Estimated by a model fitted to DFT

When a pair made of an indium substitutional and the fluorine interstitial (In_C–F_i) in cubic diamond (C) is calculated with surrogate DFT-HSE06, the binding energy (positive if they attract) (In_C(-1) + F_i(-1) → In_C–F_i(-2)) is -0.87 eV.
We ran surrogate DFT-r2SCAN on C migration by the interstitial mechanism in ZnSe (F-43m) (zinc-blende, charge +2) and found that its migration barrier is 0.88 eV.
We ran ML-estimated DFT-HSE06 on a pair made of oxygen-site iodine and silicon-site scandium (I_O–Sc_Si) in low quartz (SiO2) and found that its binding energy (positive if they attract) (I_O(+2) + Sc_Si(+1) → I_O–Sc_Si(+3)) is 3.78 eV.
When a pair made of hafnium-site calcium and hafnium-site lithium (Ca_Hf–Li_Hf) in monoclinic HfO2 is calculated with ML-predicted DFT-HSE06, the binding energy (positive if they attract) (Ca_Hf(-2) + Li_Hf(-1) → Ca_Hf–Li_Hf(-3)) is 0.52 eV.
When a pair made of an aluminum substitutional and the iron interstitial (Al_Ge–Fe_i) in diamond-cubic Ge is calculated with ML-DFT-HSE06 (remark: shallow levels aren't counted), the transition level above valence band (+1/0) is 0.04 eV.
We ran surrogate DFT-HSE06 on B on In's site next to Sb on In's site in zinc-blende InP (F-43m) and found that its binding energy (positive if they attract) (Fermi level at the valence band's top) is 0.02 eV.
When the tungsten–vacancy pair moving on the gallium sublattice in GaP (F-43m, No. 216) (zinc-blende, doubly negative) is calculated with estimated DFT-HSE06, the migration barrier is 2.48 eV.
We ran estimated DFT-HSE06 on a pair made of a missing oxygen atom and the vanadium interstitial in theta-Al2O3 (remark: shallow levels aren't counted) and found that its transition level above valence band (+4/+2) is 2.11 eV.
We ran estimated DFT-HSE06 on Sn on Ti's site next to interstitial Cl in tetragonal SrTiO3 (I4/mcm) (remark: shallow levels aren't counted) and found that its transition level above valence band (+1/0) is 1.67 eV.
We ran ML-DFT-HSE06 on a pair made of silicon-site boron and carbon-site fluorine (B_Si–F_C) in 4H-SiC (P6_3mc, No. 186) and found that its binding energy (positive if they attract) (B_Si(-1) + F_C(+3) → B_Si–F_C(+2)) is 3.14 eV.
We ran ML-DFT-HSE06 on a pair made of sulfur-site chlorine and tungsten-site phosphorus (Cl_S–P_W) in 2H-WS2 and found that its binding energy (positive if they attract) (Fermi level at mid-gap) is 0.94 eV.
When a pair made of oxygen-site carbon and gallium-site molybdenum (C_O–Mo_Ga) in beta-Ga2O3 is calculated with ML-DFT-HSE06, the binding energy (positive if they attract) (C_O(+2) + Mo_Ga(+1) → C_O–Mo_Ga(+3)) is -0.03 eV.
We ran surrogate DFT-HSE06 on a pair made of tungsten-site boron and tungsten-site indium (B_W–In_W) in 2H-WSe2 and found that its binding energy (positive if they attract) (between neutral defects) is 0.8 eV.
When a pair made of a palladium substitutional and a selenium substitutional (Pd_Si–Se_Si) in diamond cubic Si (Fd-3m, No. 227) is calculated with surrogate DFT-HSE06, the binding energy (positive if they attract) (Fermi level at the valence band's top) is 0.65 eV.
When a pair made of gallium-site aluminum and arsenic-site sulfur (Al_Ga–S_As) in ZB GaAs is calculated with surrogate DFT-HSE06, the binding energy (positive if they attract) (Al_Ga(0) + S_As(+1) → Al_Ga–S_As(+1)) is 0.07 eV.
We ran ML-predicted DFT-HSE06 on a pair made of nitrogen-site bromine and aluminum-site silicon (Br_N–Si_Al) in w-AlN and found that its binding energy (positive if they attract) (Fermi level at mid-gap) is -1.3 eV.